Machine-learning estimates, not calculations

## HfO2, Ba_Hf bound to a nearest-neighbour Hf vacancy, q = -6, polar orthorhombic
estimated r2SCAN results
migration barrier: 3.15 eV